ML estimates:

CdV3O8 [Iba2], neutral O vacancy, O-rich / ML-r2SCAN+U / ΔE$_{f}$ 2.78 eV
orthorhombic Sr$_{3}$Au$_{2}$Bi$_{2}$ [Immm], neutral bismuth vacancy defect (Vac$_{Bi}$), bismuth-rich environment / ML-r2SCAN+rVV10 / ΔE$_{f}$ 1.48 eV
rhombohedral Rb$_{2}$Zr(GdO$_{3}$)$_{2}$ [R$\bar{3}$m], neutral oxygen vacancy defect (Vac$_{O}$), oxygen-rich environment / ML-r2SCAN / ΔE$_{f}$ 6.87 eV
orthorhombic Sc$_{4}$Zn$_{3}$Co$_{9}$Ni$_{3}$Ir$_{2}$ [Pnma], neutral nickel vacancy defect (Vac$_{Ni}$), nickel-rich environment / ML-r2SCAN / ΔE$_{f}$ 1.23 eV
orthorhombic ordered Hf$_{0.5}$Zr$_{1.5}$N [Amm2], neutral nitrogen vacancy defect (Vac$_{N}$), nitrogen-rich environment / ML-r2SCAN / ΔE$_{f}$ 4.12 eV
hexagonal Sc$_{2}$ON [P6$_{3}$/mmc], neutral oxygen vacancy defect (Vac$_{O}$), oxygen-rich environment / ML-r2SCAN / ΔE$_{f}$ 6.53 eV
monoclinic Mo$_{2}$Cr$_{3}$N$_{2}$ [C2/m], neutral nitrogen vacancy defect (Vac$_{N}$), nitrogen-rich environment / ML-r2SCAN / ΔE$_{f}$ 2.01 eV
Ac3La3Al2O12 [I-4], neutral O vacancy, O-rich / ML-r2SCAN / ΔE$_{f}$ 6.59 eV
tetragonal BaSi$_{2}$Se$_{5}$ [I$\bar{4}$2d], neutral selenium vacancy defect (Vac$_{Se}$), selenium-rich environment / ML-r2SCAN+rVV10 / ΔE$_{f}$ 1.94 eV
trigonal CsNa$_{2}$Ti$_{30}$Mo$_{6}$N$_{39}$ [P$\bar{3}$], neutral nitrogen vacancy defect (Vac$_{N}$), nitrogen-rich environment / ML-PBEsol / ΔE$_{f}$ 1.44 eV
monoclinic Gd$_{8}$C$_{3}$N$_{2}$ [C2/m], neutral nitrogen vacancy defect (Vac$_{N}$), nitrogen-rich environment / ML-r2SCAN / ΔE$_{f}$ 3.79 eV
orthorhombic AgSb$_{5}$O$_{13}$ [Cmcm], neutral oxygen vacancy defect (Vac$_{O}$), oxygen-rich environment / ML-r2SCAN / ΔE$_{f}$ 2.61 eV
tetragonal Mg$_{2}$Tl [I4$_{1}$/a], neutral magnesium vacancy defect (Vac$_{Mg}$), magnesium-rich environment / ML-r2SCAN / ΔE$_{f}$ 0.46 eV
tetragonal MgThN$_{2}$ [I4$_{1}$/amd], neutral nitrogen vacancy defect (Vac$_{N}$), nitrogen-rich environment / ML-r2SCAN / ΔE$_{f}$ 3.52 eV
monoclinic CuPtWO$_{6}$ [C2], neutral oxygen vacancy defect (Vac$_{O}$), oxygen-rich environment / ML-r2SCAN / ΔE$_{f}$ 2.12 eV
cubic Ni$_{2}$MnGa [Fm$\bar{3}$m], neutral nickel vacancy defect (Vac$_{Ni}$), nickel-rich environment / ML-r2SCAN / ΔE$_{f}$ 0.63 eV
tetragonal In$_{2}$SiS [I$\bar{4}$2d], neutral indium vacancy defect (Vac$_{In}$), indium-rich environment / ML-r2SCAN / ΔE$_{f}$ 2.43 eV
orthorhombic GaCuZrTe$_{3}$ [Cmcm], neutral copper vacancy defect (Vac$_{Cu}$), copper-rich environment / ML-r2SCAN / ΔE$_{f}$ 0.11 eV
rhombohedral Sc$_{2}$PdAl [R$\bar{3}$m], neutral palladium vacancy defect (Vac$_{Pd}$), palladium-rich environment / ML-r2SCAN / ΔE$_{f}$ 2.39 eV
orthorhombic AlV$_{2}$Ga$_{2}$Mo$_{6}$S$_{17}$ [Pmn2$_{1}$], neutral sulfur vacancy defect (Va$_{S}$), sulfur-rich environment / ML-HSE06 / ΔE$_{f}$ 3.01 eV
cubic Ni$_{12}$Si$_{3}$As [Im$\bar{3}$m], neutral nickel vacancy defect (Vac$_{Ni}$), nickel-rich environment / ML-r2SCAN / ΔE$_{f}$ 0.93 eV
CsLiThO3 [Cmcm], neutral Li vacancy, Li-rich / ML-r2SCAN / ΔE$_{f}$ 4.40 eV
tetragonal TaAs [I4$_{1}$md], neutral arsenic vacancy defect (Vac$_{As}$), arsenic-rich environment / ML-r2SCAN / ΔE$_{f}$ 4.49 eV
tetragonal V$_{5}$RuSi$_{2}$ [P$\bar{4}$m2], neutral ruthenium vacancy defect (Va$_{Ru}$), ruthenium-rich environment / ML-r2SCAN / ΔE$_{f}$ 3.11 eV
orthorhombic Ca$_{2}$Ta$_{2}$O$_{7}$ [Cmc2$_{1}$], neutral oxygen vacancy defect (Vac$_{O}$), oxygen-rich environment / ML-r2SCAN / ΔE$_{f}$ 6.46 eV
cubic Cu$_{3}$Sn [Pm$\bar{3}$m], neutral tin vacancy defect (Vac$_{Sn}$), tin-rich environment / ML-r2SCAN / ΔE$_{f}$ 0.77 eV
orthorhombic Zn$_{5}$O$_{4}$S [Cmc2$_{1}$], neutral zinc vacancy defect (Vac$_{Zn}$), zinc-rich environment / ML-r2SCAN / ΔE$_{f}$ 5.14 eV
cubic GdNiSb, neutral antimony vacancy defect (Vac$_{Sb}$), antimony-rich environment / ML-r2SCAN+rVV10 / ΔE$_{f}$ 4.87 eV
hexagonal Nb$_{5}$Si$_{3}$, neutral niobium vacancy defect (Vac$_{Nb}$), niobium-rich environment / ML-r2SCAN / ΔE$_{f}$ 2.26 eV
La8ScFeSn4 [Pmmm], neutral Sn vacancy, Sn-rich / ML-r2SCAN / ΔE$_{f}$ 3.24 eV
orthorhombic Ba$_{2}$Au$_{5}$Ge [Imm2], neutral barium vacancy defect (Vac$_{Ba}$), barium-rich environment / ML-r2SCAN / ΔE$_{f}$ 3.35 eV
monoclinic BeThP$_{2}$ [P2$_{1}$/c], neutral phosphorus vacancy defect (Vac$_{P}$), phosphorus-rich environment / ML-r2SCAN / ΔE$_{f}$ 2.56 eV